# ML estimates for possibly hypothetical materials (not simulated directly)

| crystal | symmetry | case | method | remark | result |
|---|---|---|---|---|---|
| triclinic Cu$_{2}$B$_{6}$O$_{11}$ | P$\bar{1}$, no. 2 | - | ML-HSE06, on the structure from r²SCAN+rVV10 | - | ε$_{∞}$ (HSE06) 2.9 |
| rhombohedral LaKCsP$_{2}$S$_{8}$ | R$\bar{3}$c, no. 167 | - | ML-r²SCAN+rVV10 | - | estimated band gap 2.0 eV |
| monoclinic VIrO$_{5}$ | C2/c, no. 15 | Ir/V site exchange, charge: 0 | ML-r²SCAN | - | formation energy of a pair of neighbouring anti-site defects 1.8 eV |
| tetragonal Sn$_{2}$HfO$_{4}$ | P4$_{2}$/mbc, no. 135 | native Hf interstitial | ML-r²SCAN with HSE06 band edges | further charges may be stable | (+/0) thermodynamic transition level above the valence band edge 2.2 eV |
| V$_{3}$Ge/ZnO(0001) stack | - | - | ML-r²SCAN with HSE06 band edges | this method failed a lab check | Schottky barrier to the conduction band -0.7 eV |
| hexagonal GaRhTi | P6$_{3}$/mmc, no. 194 | (20$\bar{2}$1) surface plane | an ML model of the study of adsorption in HSE06+D4 (starting from r²SCAN's structures) | - | Cl adsorption energy (HSE06+D4) -2.2 eV |
| tetragonal Au$_{4}$FeW$_{5}$ | P4/mmm, no. 123 | - | ML-r²SCAN | - | compression modulus 222 GPa |
| rhombohedral Ba$_{2}$NF(0001) on an orthorhombic GeSe(001) substrate | - | - | ML-r²SCAN+rVV10 with HSE06 band edges | - | VBM of Ba$_{2}$NF relative to GeSe 0.4 eV |
| monoclinic Zn$_{7}$Sc$_{4}$Sb$_{6}$ | C2/m, no. 12 | Sc/Zn site exchange, charge: 0 | ML-r²SCAN | - | formation energy of a pair of neighbouring anti-site defects 1.5 eV |
| a-Ta$_{0.84}$La$_{0.16}$O$_{0.6}$N$_{1.16}$ | - | - | ML-r²SCAN | a learned potential made the glass | zero-frequency dielectric constant 27 |
| tetragonal Al$_{4}$Ni$_{15}$W | P4/mmm, no. 123 | (101) surface plane | ML-r²SCAN | - | electron work function 4.6 eV |
| monoclinic VInO$_{4}$ | P2/c, no. 13 | H in an interstitial position, optimal growth conditions for forming the defect | ML-r²SCAN with HSE06 band edges | further charges may be stable | formation energy (E$_{F}$ = E$_{g}$/2) -0.5 eV |
| hexagonal CuScGe | P$\bar{6}$2m, no. 189 | - | ML-r²SCAN | - | modulus of elasticity in shear 75 GPa |
| monoclinic ZrK$_{2}$S$_{3}$ | C2/m, no. 12 | - | ML-r²SCAN | - | modulus of elasticity in shear 24 GPa |
| cubic TiCoSb(110) on a tetragonal Sr$_{2}$ZnN$_{2}$(110) substrate, coincidence cell 3 | - | - | ML-r²SCAN+rVV10 with HSE06 band edges | - | VBM of TiCoSb relative to Sr$_{2}$ZnN$_{2}$ 0.9 eV |
| tetragonal AgInSe$_{2}$(101) on a trigonal Er$_{2}$O$_{2}$Se(0001) substrate, coincidence cell 2 | - | - | ML-r²SCAN+rVV10 with HSE06 band edges | 4f levels left out | VBM of AgInSe$_{2}$ relative to Er$_{2}$O$_{2}$Se -0.2 eV |
| cubic Sc$_{5}$Gd$_{3}$O$_{12}$ | Ia$\bar{3}$d, no. 230 | migration of the O vacancy, ion charge: -2, path: the easiest | ML-HSE06 on a learned potential's paths | - | E$_{mig}$ 0.5 eV |
| a-Ta$_{2}$O$_{5}$-Bi$_{2}$O$_{3}$-TeO$_{2}$-SiO$_{2}$ (molar ratio 58.1:12.8:17.1:12) | - | - | ML-r²SCAN+rVV10 | a learned potential made the glass | mass per unit volume 7.2 g cm⁻³ |
| tetragonal Cr$_{2}$Cl$_{2}$O$_{11}$ | I4/mmm, no. 139 | - | ML-r²SCAN+rVV10 | - | compression modulus 34 GPa |
| orthorhombic Ir$_{3}$Ge$_{4}$ | Pnma, no. 62 | (010) surface plane | ML-r²SCAN | - | electron work function 4.7 eV |
| monoclinic CeLi$_{2}$Na$_{2}$O$_{4}$ | C2/c, no. 15 | - | ML-r²SCAN | - | modulus of elasticity in shear 36 GPa |
| orthorhombic GaMgYS$_{4}$ | Imma, no. 74 | (001) surface plane | ML-r²SCAN | - | surface energy per unit area 0.5 J/m2 |
| SiC(100) [F$\bar{4}$3m] on a monoclinic La$_{2}$Si$_{2}$O$_{7}$(011) substrate | - | - | ML-r²SCAN+rVV10 with HSE06 band edges | - | VBM of SiC relative to La$_{2}$Si$_{2}$O$_{7}$ 2.5 eV |
| Te dissolved in Co (hcp) at 700 K | - | - | ML-r²SCAN | - | free energy of solute segregation to grain boundaries -0.8 eV |
| cubic ZrMg | Pm$\bar{3}$m, no. 221 | neutral vacancy on the Zr sublattice, Zr-rich limit | ML-r²SCAN | - | formation energy E$_{f}$ 1.9 eV |
| triclinic Mo$_{3}$Ta$_{3}$ThSe$_{8}$ | P$\bar{1}$, no. 2 | - | ML-r²SCAN+rVV10 | - | direction-averaged phonon thermal conductivity of the isotopically pure crystal at 300 K from the Boltzmann transport equation with r2SCAN 2.9 W/(m K) |
| rhombohedral TaY$_{2}$Te$_{2}$ | R$\bar{3}$m, no. 166 | - | ML-r²SCAN+D4 | - | E$_{f}$ -0.9 eV/atom |
| a-Si$_{0.73}$Y$_{0.15}$Ca$_{0.12}$O$_{1.52}$N$_{0.19}$ | - | - | ML-r²SCAN+rVV10 | a learned potential made the glass | mass per unit volume 3.0 g cm⁻³ |
| PbGa2I2Br2 | C2/m | - | ML-r²SCAN+rVV10 | - | E$_{f}$ -0.6 eV/atom |
| a-HfO$_{2}$-Y$_{2}$O$_{3}$-PbO (molar ratio 79.3:8.7:12) | - | - | ML-r²SCAN+rVV10 | a learned potential made the glass | formation energy E$_{f}$ -3.6 eV/atom |
| monoclinic CdBiKBr$_{6}$ | C2/c, no. 15 | - | ML-r²SCAN+U+rVV10 | - | E$_{f}$ -1.1 eV/atom |
| amorphous Ta50Al34Si16 oxynitride with 72% N | - | - | ML-r²SCAN | a learned potential made the glass | zero-frequency dielectric constant 17 |